Estimates, from a fitted model

ML-estimated Vickers hardness H_V [GPa]
ZrCoNiCr: 5.6
HfTiTaNbC4: 29
HfCu5Ga2: 4.8
SrMo0.8W0.2O4: 3.5
Fe0.942Re0.058: 4.3
B4DyMo: 23
SiSb4C4: 5.8
SiHfCo2: 11
orthorhombic Co0.8832Hf0.0768Fe0.015Ni0.029SbS0.996 (No. 61): 8
KSn0.2835B5.3865: 22
Rb6TbBr9: 0.28
Ti17Fe2: 3.8
Yb9InCoS13: 3.5
BRh3O: 7.0
MnMo2: 7.1
Er2CaGe3Co2: 5.5
HoN2O2: 3.8
Cd4TeO7: 5.1
LaPtRh: 5.0
orthorhombic SrSmCu0.92Li0.08S3 (No. 62): 2.8
Mo0.4Nb0.6C0.964: 22
Ti0.3Ta0.7C: 28
Hf5CuGe3: 5.9
Ti0.03V0.97C: 31
Ca0.694La0.306Y0.9Pd0.1As2: 4.3
Ti0.63V0.37C: 33
DySe: 2.3
Yb2AuPb: 1.4
Ni0.24Pd0.16Fe0.4Cr0.2: 2.2